Properties predicted by machine learning for real and hypothetical materials (not simulated directly):

[ML-r2SCAN+U] MgIr2TeO8 (Cmmm): elastic stiffness constant C33 = 472 GPa